ML-r2SCAN+D3 gives amorphous Si17As31Se52 (remark: a learned potential made the glass) a formation energy of -0.17 eV/atom.
ML-r2SCAN gives amorphous Si70Al30 oxynitride with 37% N (remark: a learned potential made the glass) a formation energy of -2.19 eV/atom.
ML-r2SCAN gives amorphous Si84Ta16 oxynitride with 37% N (remark: a learned potential made the glass) a formation energy of -2.11 eV/atom.
ML-r2SCAN predicts that amorphous La0.64Te0.36O0.911N0.513 (remark: a learned potential made the glass) has a formation energy of -2.09 eV/atom.
ML-r2SCAN+D3 predicts that amorphous As30Sb9Si6Te49Se6 (remark: a learned potential made the glass) has a formation energy of 0.06 eV/atom.
ML-r2SCAN gives amorphous As88Y12 oxide (remark: a learned potential made the glass) a formation energy of -2.00 eV/atom.
ML-r2SCAN predicts that amorphous Si48La41Ti11 oxide (remark: a learned potential made the glass) has a formation energy of -3.31 eV/atom.
ML-r2SCAN predicts that amorphous Si0.9Al0.1O1.209N0.494 (remark: a learned potential made the glass) has a formation energy of -2.29 eV/atom.
ML-r2SCAN predicts that amorphous Ge57Y43 oxynitride with 37% N (remark: a learned potential made the glass) has a formation energy of -2.15 eV/atom.
ML-r2SCAN predicts that amorphous (La2O3)0.463(Al2O3)0.19(SiO2)0.215(TiO2)0.132 (remark: a learned potential made the glass) has a formation energy of -3.45 eV/atom.
ML-r2SCAN+D3 gives amorphous Sb15Ga10Se75 (remark: a learned potential made the glass) a formation energy of -0.15 eV/atom.
ML-r2SCAN predicts that amorphous La59Si41 oxynitride with 27% N (remark: a learned potential made the glass) has a formation energy of -2.86 eV/atom.
ML-r2SCAN+D3 predicts that amorphous Sb28Ca6Te66 (remark: a learned potential made the glass) has a formation energy of -0.09 eV/atom.
ML-r2SCAN+D3 predicts that amorphous Ge20Si11Sb4Se65 (remark: a learned potential made the glass) has a formation energy of -0.25 eV/atom.
ML-r2SCAN+D3 predicts that amorphous Si22Se43Te35 (remark: a learned potential made the glass) has a formation energy of -0.16 eV/atom.
ML-r2SCAN gives amorphous Ta0.78Sc0.22O2.049N0.154 (remark: a learned potential made the glass) a formation energy of -2.84 eV/atom.
ML-r2SCAN predicts that amorphous Te0.56Ti0.44O1.085N0.61 (remark: a learned potential made the glass) has a formation energy of -1.47 eV/atom.
ML-r2SCAN gives amorphous As55Y27La18 oxynitride with 38% N (remark: a learned potential made the glass) a formation energy of -2.08 eV/atom.
ML-r2SCAN predicts that amorphous Si0.74Ta0.21Al0.05O1.755N0.217 (remark: a learned potential made the glass) has a formation energy of -2.66 eV/atom.
ML-r2SCAN gives amorphous Ge0.46Sr0.36Ta0.18O1.195N0.357 (remark: a learned potential made the glass) a formation energy of -2.27 eV/atom.
ML-r2SCAN predicts that amorphous Si0.78Y0.12Ga0.1O1.025N0.577 (remark: a learned potential made the glass) has a formation energy of -2.22 eV/atom.
ML-r2SCAN+D3 predicts that amorphous Si22Ge17Ga14Te47 (remark: a learned potential made the glass) has a formation energy of -0.02 eV/atom.
ML-r2SCAN gives amorphous Y49Si41Ti10 oxide (remark: a learned potential made the glass) a formation energy of -3.39 eV/atom.
ML-r2SCAN+D3 gives amorphous As47Ga12Se3Te38 (remark: a learned potential made the glass) a formation energy of 0.00 eV/atom.